Estimates, from a fitted model

# ML-estimated elastic constant c44 [GPa]; ML-estimated volume per atom V₀ [Å³]
RhPd7 is 90, 14.7
LuCo2B2C is 60, 10.5
scandium titanium boride Sc0.1Ti0.9B1.97 is 240, 8.8
Al2H9Fe is 27, 8.5
intermetallic NdAl2Ni9 is 72, 12.9
Fe0.15Ag0.85 is 44, 16.6
intermetallic LaTl2Sn2Au is 24, 26
magnesium beryllium aluminum arsenide MgBe2Al3As5 is 46, 19.5
Ga0.92Pt0.08Sb is 36, 27
Ge0.99Pb0.01O2 is 75, 11.0
intermetallic RbIn7 is 13, 30
F2 is 1.7, 15.2
intermetallic KAl9Ni2 is 48, 17.9
AlCo3 is 100, 11.7
intermetallic Pt0.65Ag0.35 is 65, 15.5
MnNi7 is 130, 11.2